# ML estimates for materials that may not exist (not first-principles results)

[ML-RPBE] Y5PbTe4 (101) surface (I4/m, #87): adsorption energy of H by RPBE = -0.19 eV